Approximate values from a learned model (not simulated directly).

## hcp Er(0001) deposited on tetragonal AlInAs2(112) [zincblende (110)], fit 4
ML-r2SCAN+rVV10 results
remark: this method failed a lab check
work of separation: 2.32 J m-2

## R-3 CaPtF6(10-11) on Fd-3m Ge(100), fit 2
ML-r2SCAN+rVV10 results
remark: this method failed a lab check
work of separation: 1.19 J m-2

## rhombohedral CuAlO2(01-12) deposited on NaCl-type NaI(100)
ML-r2SCAN+rVV10 results
remark: this method failed a lab check
work of separation: 0.37 J m-2

## cubic ScS(100) deposited on tetragonal V3B2(201)
ML-r2SCAN+rVV10 results
remark: this method failed a lab check
work of separation: 2.23 J m-2